## Pd8Al [I4/mmm], Al_Pd–Pd_Al double antisite, charge: 0
ML-r²SCAN results
E_f (close antisite pair): 0.57 eV

## Cr [Im-3m], dilute Te solute
ML-r²SCAN results
solution enthalpy referenced to the pure solute element: 2.24 eV

## Sc6Zn3Cu2Si3Ru6 [P-6m2]
ML-r²SCAN results
formation energy per atom: -0.58 eV/atom

## a-SiO2/a-HfO2 interface with Zr–Po oxide interlayer (cation ratio 75:25)
ML-r²SCAN results
remark: a learned potential made the glass; this method failed a lab check; the HfO2 is largely crystalline
shift in threshold voltage: -0.532 V

## TiAl(101) in contact with Si-terminated La2SiO5(010) (X1 oxyorthosilicate type)
ML-r2SCAN+rVV10 with HSE06 band edges results
φBn: 1.58 eV

## Tl2GeF6 [P-3m1]
ML-HSE06 results
estimated band gap: 6.10 eV

## (010)-oriented Ho2Cu(SeO4)2(TeO3)2 surface [P-1], from the bulk band edges
ML-r²SCAN results
remark: 4f levels left out
ionization potential (IP): 6.85 eV

## (010)-oriented (NO)F·3HF surface [Cc]
ML-r2SCAN+rVV10 results
ionization potential (IP): 8.59 eV

## Ca3SmRhO6 [R-3c], calcium vacancy hopping, ion charge: 2, path: the easiest
ML-HSE06 on a learned potential's paths results
migration barrier: 1.31 eV

## (10-2)-oriented SrTi2SnO6 surface [P21]
ML-r²SCAN results
ionization potential (IP): 5.24 eV

## BiScxLu1−xO3 (x = 0.5)/KxAg1−xNbO3 (x = 0.5) on a (001) CaZr0.5Ge0.5O3 substrate
an ML model of a dielectric-dependent hybrid+SOC results
remark: this method failed a lab check
valence band offset (BiSc0.5Lu0.5O3 relative to K0.5Ag0.5NbO3): 0.61 eV

## GdCu15AsO21 [I4mm]
ML-r2SCAN+U results
estimated band gap: 0.00 eV

## Cs2K3Na6Li21Si8O32 [P3]
ML-r²SCAN results
shear elastic modulus: 40.0 GPa

## Ca4V2O9 [P21]
ML-r²SCAN results
formation energy per atom: -3.07 eV/atom

## P-3m1 Ho2O2Se(01-11)/Amm2 KNbO3(010), lattice match 3
ML-r2SCAN+rVV10 with HSE06 band edges results
remark: 4f levels left out
valence band offset (Ho2O2Se relative to KNbO3): 2.73 eV

## NaLiCdTe2 [P3m1]
ML-r2SCAN and r2SCAN+rVV10 results
high-frequency dielectric constant: 6.16

## TaPt3 on AlGaN2(000-1)
ML-r2SCAN with HSE06 band edges results
remark: this method failed a lab check
φBn: 2.28 eV

## Fe19Co4Si22Au21 [R3m]
ML-r²SCAN results
shear elastic modulus: 39.7 GPa

## amorphous SiO2/HfO2 with an oxide layer of 75% Ta and 25% Ac
ML-r²SCAN results
remark: a learned potential made the glass; this method failed a lab check; the HfO2 is largely crystalline
shift in threshold voltage: -0.271 V

## 6H SiC(0001)A on R-3m B6P(10-11)
ML-r2SCAN+rVV10 with HSE06 band edges results
valence band offset (SiC relative to B6P): 0.00 eV

## Zn3MoN4 [Pmn21], In on Mo's site
an ML model of the study of a defect (r2SCAN, against HSE06's band edges, with one trapped carrier's self-interaction removed) results
remark: further charges may be stable
defect formation enthalpy at mid-gap EF under the growth conditions most favourable to the defect: 4.40 eV

## SrAl7Pd15 [P-6m2]
ML-r²SCAN results
estimated band gap: 0.00 eV

## Cu2WO4 [C2/c]
ML-r²SCAN results
remark: without LO-TO splitting
highest optical phonon frequency at Γ: 886 cm-1

## LiScCuAl [F-43m]
ML-r²SCAN results
formation energy per atom: -0.34 eV/atom

## Mn3Au/a-Al2O3 interface
ML-r²SCAN results
remark: a learned potential made the glass
unrelaxed work of adhesion: 1.06 J m⁻²

## CsRbAgAuCl3F3 [C2/c]
ML-r2SCAN+rVV10 results
estimated band gap: 0.95 eV

## Na2TiV2S6 [C2/m]
ML-r2SCAN+U results
valence-band hole effective mass: 1.73 m₀

## Sn6PtSb2 [P-62m]
ML-PBEsol results
bulk resistivity at room temperature: 33.0 uOhm cm

## LuGa3O6 [Pbca]
ML-r²SCAN results
high-frequency dielectric constant: 3.91

## a-La0.81Hf0.15Al0.04O1.575
ML-r2SCAN with HSE06's shift results
remark: a learned potential made the glass; this method failed a lab check
estimated Tauc bandgap Eg: 5.09 eV

## SrZnSn2O6 [P42/nmc]
ML-r²SCAN results
static dielectric constant ε0: 17.5

## Ni2CrSnO6 [R3]
ML-r2SCAN+U results
estimated band gap: 0.12 eV